Within ML-DFT (r2SCAN), a neutral Ru vacancy in Ti5Ru3 (I4/mcm) (Ru-rich) is found to have a ΔEf of 2.85 eV. Within ML-DFT (r2SCAN), a neutral Ir vacancy in IrPd2Ga2 (P21/m) (Ir-rich) is found to have a ΔEf of 0.73 eV. A neutral arsenic monovacancy in As2MgSn (I-42d) (in the arsenic-rich limit) was studied in ML-DFT (r2SCAN), where its ΔEf equals 2.21 eV. Within ML-DFT (r2SCAN), a neutral oxygen monovacancy in Al8BaCaO14 (P1) (in the oxygen-rich limit) is found to have a ΔEf of 6.38 eV. A neutral nitrogen monovacancy in N2SrTi (P21/c) (in the nitrogen-rich limit) was studied in ML-DFT (r2SCAN), where its ΔEf equals 3.59 eV. Within ML-r2SCAN+U, a neutral O vacancy in RbKRuO4 (P21/m) (O-rich) is found to have a ΔEf of 1.79 eV. A neutral hafnium monovacancy in Hf3Sn (Cmcm) (in the hafnium-rich limit) was studied in ML-DFT (r2SCAN), where its ΔEf equals 1.92 eV. A neutral phosphorus monovacancy in Na2P2Si (Ibam) (in the phosphorus-rich limit) was studied in ML-DFT (r2SCAN), where its ΔEf equals 2.52 eV. Within ML-DFT (r2SCAN), a neutral yttrium monovacancy in O4SbY (I41/a) (in the yttrium-rich limit) is found to have a ΔEf of 15.60 eV. A neutral nickel monovacancy in Ag3Al8LaNi2 (P4/nmm) (in the nickel-rich limit) was studied in ML-DFT (r2SCAN), where its ΔEf equals 2.12 eV. A neutral oxygen monovacancy in CaNa6O8 (Imma) (in the oxygen-rich limit) was studied in ML-DFT (r2SCAN), where its ΔEf equals 0.51 eV. A neutral selenium monovacancy in AsLaSe4Sr4 (I4/m) (in the selenium-rich limit) was studied in ML-r2SCAN+rVV10, where its ΔEf equals 5.07 eV.